Properties predicted by machine learning for real and hypothetical materials (not first-principles results).

- hexagonal BaGeTeO6 (space group #188), fluorine dopant on an oxygen site: ML-HSE06 (remark: further charges may be stable) (1−/0) CTL above the VBM 3.79 eV
- BaMg2Sb2 (space group P-3m1), Ba vacancy, in the growth that favours it most: ML-r2SCAN with HSE06 band edges (remark: further charges may be stable) formation energy ΔE_f with the Fermi level at the center of the bandgap 1.02 eV
- orthorhombic SrAl2Se2S2 (space group #66): ML-r2SCAN+rVV10 hole eff. mass 0.97 m_0
- Lu2Mg2Zn (space group Immm): ML-r2SCAN formation enthalpy -0.13 eV atom⁻¹
- SrAl6Zn6BiRh4 (space group P6/mmm), (0001) surface: ML-r2SCAN surface energy 0.68 J/m²
- triclinic Hg2Sb2O7 (mercury pyroantimonate) (space group #2): ML-HSE06 predicted energy band gap 1.76 eV
- monoclinic Ba2InGa2 intermetallic (space group #15): ML-r2SCAN formation enthalpy -0.51 eV atom⁻¹
- tetragonal Cu2MgSiTe3S (space group #123): ML-r2SCAN formation enthalpy -0.39 eV atom⁻¹
- FeNi14Pd (space group Amm2): ML-r2SCAN ρ(300 K) 3.82 μΩ cm
- a-Hf22.9Zr6.2Al5.1O65.8: ML-r2SCAN (remark: a learned potential made the glass) static relative permittivity ε_r 18.7
- orthorhombic Cd2AsP (space group #19), nitrogen dopant on a phosphorus site, in the growth that favours it most: ML-r2SCAN with HSE06 band edges (remark: further charges may be stable) formation energy ΔE_f with the Fermi level at the center of the bandgap 2.15 eV
- hexagonal Be38TeSe31S6 (space group #174), (12-30) facet: ML-r2SCAN surface energy 0.60 J/m²